| Crystal | Symmetry | Method | Frohlich coupling strength for holes |
|---|---|---|---|
| tetragonal BiCa4OSb | I4mm | ML-r2SCAN+rVV10 and r2SCAN | 1.0 |
| cubic MoO32Sn3Zr12 | I-43m | ML-r2SCAN | 6 |
| monoclinic Cu2MgO3SSi | Cm | ML-r2SCAN | 2.9 |
| rhombohedral Ca3Na2Nb2O9 | R32 | ML-r2SCAN | 7 |